Values estimated by a neural network for known or invented materials (not calculations).

[ML-r2SCAN] orthorhombic Nb6AlFe4 in Cmcm, neutral Al vacancy defect (v_Al), Al-rich: formation energy = 3.04 eV